Crystal & Space group & Theory & Interband ε2 (1.25 eV) \\
\hline
ZnNi₆Ir & P4/mmm, no. 123 & ML-r2SCAN meta-GGA & 49 \\
Cu₃Pd₄Zr₂ & C2/m, no. 12 & ML-r2SCAN meta-GGA & 24 \\
AlW₂Ti & Fm3̄m, no. 225 & ML-r2SCAN meta-GGA & 29 \\
RhBiBa₂O₆ & I4/mmm, no. 139 & ML-r2SCAN meta-GGA & 5.5 \\
MnAl & I41/amd & ML-r2SCAN meta-GGA & 25 \\
Ir₁₂Ni₄Ga₃Zn₁₇La₇ & Pmm2, no. 25 & ML-r2SCAN meta-GGA & 34 \\
NbPt5Cu & P4/mmm & ML-r2SCAN meta-GGA & 31 \\
AuRh₂Mo & Pmmn, no. 59 & ML-r2SCAN meta-GGA & 48 \\
Pt₅Y₁₀Sb & I4/mmm, no. 139 & ML-r2SCAN meta-GGA & 28 \\
RhSc₂BSi & P6̄2m, no. 189 & ML-r2SCAN meta-GGA & 24 \\
Ca₂SbPd₂PtRh₄ & P4̄m2, no. 115 & ML-r2SCAN meta-GGA & 36 \\
Ni₂Ta₄S & C2/m, no. 12 & ML-r2SCAN meta-GGA & 33 \\
Ag₅Sb₆ & Cmmm, no. 65 & ML-r2SCAN meta-GGA & 33 \\
ScCr2Al4 & I4/mmm & ML-r2SCAN meta-GGA & 23 \\
MnIrIn2N2 & Pmma & ML-r2SCAN meta-GGA & 18 \\
ZnRuIn & P4/nmm, no. 129 & ML-r2SCAN meta-GGA & 15 \\